Surrogate-model predictions

shcherbinaite-structured V2O5 (001) covered by Rh (001) / ML-estimated r²SCAN+rVV10 (remark: this method failed a lab check: a work of adhesion's change between two substrates) / work of interfacial separation per unit area: 1.23 J/m²
CrB4 (100) on ZnSnP2 (100) / ML-estimated r²SCAN+rVV10 (remark: this method failed a lab check: work of separation) / interface separation energy: 2.6 J/m²
YPt2 (100) on CdUO4 (010) / ML-estimated r²SCAN+rVV10 (remark: this method failed a lab check: work of separation) / interface separation energy: 2.26 J/m²
AlN (10-10) on Ag2SO4 (111) / ML-estimated r²SCAN+rVV10 / interface separation energy: 1.71 J/m²
NbIr (100) on Cu3Al (021) / ML-estimated r²SCAN+rVV10 / interface separation energy: 4.07 J/m²
MgSe (100) on cubic CsPbBr3 (110) / ML-estimated r²SCAN+rVV10 / interface separation energy: 0.23 J/m²
YbSi2 (11-20) on TiSe2 (0001) / ML-estimated r²SCAN+rVV10 / interface separation energy: 0.82 J/m²
NbB (001) on Rb2P3 (001) / ML-estimated r²SCAN+rVV10 (remark: this method failed a lab check: work of separation) / interface separation energy: 1.17 J/m²